Values estimated by a neural network for possibly hypothetical materials (not calculations).

We ran ML-r²SCAN+rVV10 on Ca2Al2Ge2Te [P63mc] (temperature: 300) and found that its mean lattice thermal conductivity with one isotope of each element at 300 K by the Boltzmann equation in r2SCAN is 5.8 W/(m K). We ran ML-r²SCAN+rVV10 on K7RbMg2P28 [P1] and found that its mean lattice thermal conductivity with one isotope of each element at 300 K by the Boltzmann equation in r2SCAN is 0.33 W/(m K). We ran ML-r²SCAN on Ag2MgSiSe4 [P-43m] (temperature: 300) and found that its mean lattice thermal conductivity with one isotope of each element at 300 K by the Boltzmann equation in r2SCAN is 0.63 W/(m K). When HgCN2 [R-3m] is calculated with ML-r²SCAN, the mean lattice thermal conductivity with one isotope of each element at 300 K by the Boltzmann equation in r2SCAN is 5.0 W/(m K).